Estimates, from a fitted model

# ML-estimated average volume per atom [Å³ per atom]; ML-estimated ΔH_f [eV/atom]
RbPu2CrClO7: 17.8, -2.7
ThIn₂ (Fd3̄m): 27, -0.42
U₂LaCs₃Te₆: 42, -1.4
NpGa₂: 21, -0.46
InU: 25, -0.17
BaUCaO₅: 15.7, -3.4